Compound & Space group & Method & Poisson ratio \\
\hline
Zn4Pd2La3 & C2/m & ML-DFT (r2SCAN) & 0.397 \\
Au5HfZn4 & P4/mmm & ML-DFT (r2SCAN) & 0.402 \\
Co3Ni3Zr4 & I-43d & ML-DFT (r2SCAN) & 0.372 \\
Nb4GdLa15O34 & P-4m2 & ML-DFT (r2SCAN) & 0.319 \\
Sc3Co2Ga & P4/mmm & ML-DFT (r2SCAN) & 0.226 \\
HfTi4Ni13Pt6 & Cmm2 & ML-DFT (r2SCAN) & 0.316 \\
Zr5GaSn2 & I4/mcm & ML-DFT (r2SCAN) & 0.282 \\
PtCrS & P213 & ML-DFT (r2SCAN) & 0.334 \\
Ir3Gd & R-3m & ML-DFT (r2SCAN) & 0.365 \\
Mo11Zr & Cmmm & ML-DFT (r2SCAN) & 0.305 \\
V2Nb3B3 & P63/mcm & ML-DFT (r2SCAN) & 0.221 \\
Ir4Rh3Ni4 & Immm & ML-DFT (r2SCAN) & 0.279 \\
Al2Ba3Ge3O12 & Ia-3d & ML-DFT (r2SCAN) & 0.277 \\
Sn2Al8Ca2Sr3 & Pnma & ML-DFT (r2SCAN) & 0.211 \\
Cu8Ge & Cmcm & ML-DFT (r2SCAN) & 0.360 \\
AgTmSe2 & P212121 & ML-DFT (r2SCAN) & 0.312 \\
Tb13Bi10 & Cm & ML-r²SCAN+rVV10 & 0.268 \\
Cd4Nb7Te13Se4 & P-1 & ML-r²SCAN+rVV10 & 0.285 \\
O5Zr3 & Pmm2 & ML-DFT (r2SCAN) & 0.310 \\
RuMn3La4Si4 & P-4m2 & ML-DFT (r2SCAN) & 0.236 \\
Y13La3O24 & C2 & ML-DFT (r2SCAN) & 0.315 \\
AlPtCr4 & I422 & ML-DFT (r2SCAN) & 0.205 \\
CuNiIrGe2 & Pmma & ML-DFT (r2SCAN) & 0.314 \\
Ti2MgIr4Ga & P4/mmm & ML-DFT (r2SCAN) & 0.304 \\